Machine-learning estimates, not calculations

## Hf0.5Zr0.5O2 in hafnia's polar orthorhombic form, with Hf and Zr in alternate (001) planes, C_Zr-Si_O pair
surrogate HSE06 results
binding energy associated with C_Zr(0) + Si_O(+6) → C_Zr–Si_O(+6): 3.84 eV

## wurtzite GaN, Be_i-Ga_i complex
surrogate HSE06 results
reaction energy gain for Be_i(+2) + Ga_i(+1) + e⁻ → Be_i–Ga_i(+2): 0.09 eV

## rutile SnO2, Si-on-Sn substitution next to the Cl interstitial
ML-HSE06 results
binding energy (positive if they attract) (between neutral defects): 0.78 eV

## zinc-blende SiGe, single Ge vacancy next to Re substituting for Si, an ordered alloy
ML-estimated HSE06 results
binding energy (positive if they attract) (Re_Si(0) + v_Ge(-1) → Re_Si–v_Ge(-1)): 2.37 eV

## 4H-SiC, complex of substitutional P on the C sublattice and a W_Si substitution
ML-predicted HSE06 results
binding energy (positive if they attract) (Fermi level at the valence band's top): -0.75 eV

## α-Al2O3, Li on Al's site next to Zn on Al's site
estimated HSE06 results
energy released by the reaction Li_Al(0) + Zn_Al(0) → Li_Al–Zn_Al(0): 0.54 eV

## InGaZnO4 in P2/m, single B atom replacing Zn as a nearest neighbour of a single Ga atom replacing Zn, an ordered alloy
ML-estimated HSE06 results
binding energy (positive if they attract) (B_Zn(+1) + Ga_Zn(+1) → B_Zn–Ga_Zn(+2)): -0.24 eV

## α-quartz SiO2 in P3221, Hf on Si's site next to Na on Si's site
estimated HSE06 results
complex binding energy for total charge -1: 1.41 eV

## wurtzite ZnO, silicon in place of one zinc atom next to tellurium in place of one oxygen atom
ML-estimated HSE06 results
binding energy (attraction positive) for Si_Zn(+2) + Te_O(0) → Si_Zn–Te_O(+2): -0.13 eV

## quartz-type GeO2, Hf on Ge's site next to S on O's site
surrogate HSE06 results
complex binding energy for total charge +4: 1.46 eV

## monoclinic Ga2O3, extra, interstitial O atom beside a Zn_Ga substitution
surrogate HSE06 results
binding energy of the 0 complex: 0.82 eV

## sinoite (Si2N2O), V_O-K_i complex
ML-HSE06 results
fixed-charge binding energy for v_O(+2) + K_i(+1) → v_O–K_i(+3): -0.86 eV

## monoclinic HfO2 in P21/c, C on O's site next to Mn on Hf's site
surrogate HSE06 results
binding energy of the +4 complex: 3.13 eV

## β-Si3N4, one Sn atom in place of a host Si atom with Na substituting for Si as its nearest neighbour
surrogate HSE06 results
binding energy (Fermi level at the conduction band's bottom): -2.98 eV

## monoclinic ZrO2 in P21/c, one Ga atom in place of a host Zr atom next to one C atom in place of a host Zr atom
ML-HSE06 results
charge-conserving binding energy for C_Zr(+1) + Ga_Zr(+1) → C_Zr–Ga_Zr(+2): 1.12 eV

## zinc-blende InP, interstitial C next to interstitial H
surrogate HSE06 results
binding energy when E_F lies at the conduction band's bottom: 1.74 eV

## sphalerite ZnTe, Mn on Zn's site next to interstitial O
ML-predicted HSE06 results
binding energy with pair and constituents neutral: 0.25 eV

## silicon, nearest-neighbour configuration of Li on the Si sublattice and the Fe interstitial
ML-predicted HSE06 results
pair binding energy (Li_Si(-1) + Fe_i(+1) → Li_Si–Fe_i(0)): 1.49 eV

## diamond-cubic germanium, complex of Sb on a lattice site and vanadium in an interstitial position
ML-DFT-HSE06 results
complex binding energy for E_F at the VBM (energy released on pairing): -0.4 eV

## wurtzite AlN, Mn substituting for Al beside a C_N substitution
ML-HSE06 results
association energy for C_N(0) + Mn_Al(0) → C_N–Mn_Al(0): 1.32 eV

## rock-salt MgO, Y on the Mg site paired with an extra, interstitial Fe atom
ML-estimated HSE06 results
binding energy evaluated at mid-gap: -0.42 eV

## zinc-blende GaAs, complex of a Ge_Ga substitution and Li on the Ga site
estimated HSE06 results
binding energy associated with Ge_Ga(+1) + Li_Ga(-2) → Ge_Ga–Li_Ga(-1): 0.61 eV

## zinc-blende CdTe in F-43m, Br occupying one Te site immediately neighbouring Br occupying one Te site
ML-predicted HSE06 results
neutral binding energy: -0.04 eV

## cuprite Cu2O, extra C atom between lattice sites in the first coordination shell of one H atom in an interstitial position
ML-HSE06 results
binding energy (positive if they attract) (C_i(-1) + H_i(0) → C_i–H_i(-1)): 1.69 eV